Surrogate-model predictions

Task: estimate the ML-predicted r2SCAN+rVV10 result for the cubic LaMg3 (111)/cubic HoMg (110) interface.
Answer: work of separation W_sep 1.73 J/m^2

Task: estimate the ML-predicted r2SCAN+rVV10 result for the cubic GaN (100)/orthorhombic BiF3 (010) interface.
Answer: work of separation W_sep 2.69 J/m^2